README: all listed values are machine-learned estimates of what the stated method would give and should not be cited as calculations or measurements. Some random noise has been added.

Entry for an extra H atom between lattice sites at the NbPtSi/Si (001) interface (remark: an idealized interface): surrogate DFT-r2SCAN segregation energy (negative when the best interface site is more stable than a site inside the semiconductor) = -0.52 eV.
According to surrogate DFT-r2SCAN, the segregation energy (energy change on moving the dopant from inside the semiconductor to its most stable interface site) for one Ru atom in an interstitial position sitting between the Sc5Si3 film and the Si (111) surface (remark: an idealized interface) equals about -2.9 eV.
Evaluating the segregation energy (best interface site versus semiconductor bulk, negative values favour pile-up) for one Ta atom in an interstitial position at the plane of contact between Os (hcp) and Ge (111) (remark: an idealized interface) with surrogate DFT-r2SCAN gives -2.75 eV.
This section concerns In occupying one Ge site at the interface of Ge (001) with an overlayer of WSi2 (MoSi2 type) (remark: an idealized interface), whose dopant segregation energy (best interface site relative to the semiconductor interior, negative if the interface is preferred) in surrogate DFT-r2SCAN is -0.9 eV.
Turning to the NbAu2/Si (111) interface with one Mn atom in an interstitial position (remark: an idealized interface), the surrogate DFT-r2SCAN best-site segregation energy amounts to -1.8 eV.
